Formula; Functional; Remark; Estimated gap with tail states [eV]
amorphous silicon yttrium lanthanum oxide (Y/(Si+Y+La) = 0.25, La/(Si+Y+La) = 0.06); ML-r²SCAN; a learned potential made the glass; 4.64